At the ML-r2SCAN+rVV10 level, the (0001) surface of Rb$_2$H$_2$Se (P6$_3$/mmc) (from the bulk band edges) shows an ionization potential (IP) of 3.54 eV.
At the ML-hybrid DFT (HSE06) level, the (001) surface of BaGeS$_3$ (C2/m) (from the bulk band edges) shows an ionization potential (IP) of 5.47 eV.
According to ML-hybrid DFT (HSE06), the (001) surface of lithium magnesium aluminum sulfide LiMg$_2$AlS$_4$ (I$\bar{4}$2m) (from the bulk band edges) has an ionization potential (IP) of 7.30 eV.
At the ML-hybrid DFT (HSE06) level, the (100) surface of PtSr$_2$Se$_2$S$_2$ (Ama2) (from the bulk band edges) shows an ionization potential (IP) of 4.79 eV.
According to ML-DFT (r2SCAN), the (001) surface of La$_3$NTe$_3$ (Pnma) (from the bulk band edges) has an ionization potential (IP) of 5.15 eV.
According to ML-r2SCAN+rVV10, the (010) surface of POF (Cc) (from the bulk band edges) has an ionization potential (IP) of 6.76 eV.
According to ML-DFT (r2SCAN), the (01$\bar{1}$1) surface of barium silver sulfide BaAg$_2$S$_2$ (P$\bar{3}$m1) (from the bulk band edges) has an ionization potential (IP) of 4.43 eV.
According to ML-DFT (r2SCAN), the (110) surface of Cd$_2$MgSe$_2$S (Imm2) (from the bulk band edges) has an ionization potential (IP) of 6.29 eV.
At the ML-r2SCAN+rVV10 level, the (11$\bar{3}$) surface of C$_4$H$_{14}$MgCl$_4$N$_2$ (P2$_1$/c) (from the bulk band edges) shows an ionization potential (IP) of 7.31 eV.
According to ML-hybrid DFT (HSE06), the (110) surface of zinc chromium oxide ZnCrO$_4$ (Cmcm) (from the bulk band edges) has an ionization potential (IP) of 10.18 eV.
According to ML-hybrid DFT (HSE06), the (2$\bar{1}$$\bar{1}$2) surface of NbCsTeO$_6$ (P312) (from the bulk band edges) has an ionization potential (IP) of 7.93 eV.
According to ML-DFT (r2SCAN), the (110) surface of Na4TiO4 (P42/n) (from the bulk band edges) has an ionization potential (IP) of 4.39 eV.
According to ML-DFT (r2SCAN), the (100) surface of ruthenium phosphide RuP$_2$ (P2$_1$/c) (from the bulk band edges) has an ionization potential (IP) of 5.28 eV.
At the ML-DFT (r2SCAN) level, the (001) surface of calcium platinum fluoride CaPtF$_4$ (I4/mcm) (from the bulk band edges) shows an ionization potential (IP) of 6.66 eV.
At the ML-hybrid DFT (HSE06) level, the (100) surface of Gd2Ti4Se11 (C2/c) (from the bulk band edges) shows an ionization potential (IP) of 5.90 eV.
At the ML-DFT (r2SCAN) level, the (100) surface of barium copper thorium sulfide Ba$_2$Cu$_2$ThS$_5$ (C2/m) (from the bulk band edges) shows an ionization potential (IP) of 4.29 eV.